| crystal | symmetry | case | functional | E_vac − E_VBM [eV] |
|---|---|---|---|---|
| K1 O8 S2 Y1 (210) | C2 | from the bulk band edges | ML-HSE06 | 9.0 |
| MgO | P63mc | (21-30) surface, from the bulk band edges | ML-r²SCAN+rVV10 | 5.9 |
| Mg2AsN3 | Cmc21 | (110) surface, from the bulk band edges | ML-HSE06 | 6.4 |
| As2 F12 Ni1 (1-10) | P-1 | from the bulk band edges | ML-HSE06 | 11.8 |
| Ca1 N8 Si6 (001) | Imm2 | from the bulk band edges | ML-HSE06 | 6.1 |
| O1 Te1 Zr1 (101) | P4/nmm | from the bulk band edges | ML-HSE06 | 5.1 |
| Bi6 O12 Te1 (010) | P-1 | from the bulk band edges | ML-HSE06 | 5.7 |
| Lu1 Mo1 N3 (110) | C2/c | from the bulk band edges | ML-r2SCAN | 6.1 |
| MnH16C8O2Br2 (001) | P-1 | from the bulk band edges | ML-r²SCAN+rVV10 | 4.4 |
| Ba1 F4 Mg1 (110) | P4122 | from the bulk band edges | ML-HSE06 | 9.0 |
| Ba1 Mg7 O12 Zn4 (11-20) | P3m1 | from the bulk band edges | ML-HSE06 | 5.5 |
| Co2 P2 Se6 Tl2 (110) | C2/m | from the bulk band edges | ML-HSE06 | 5.6 |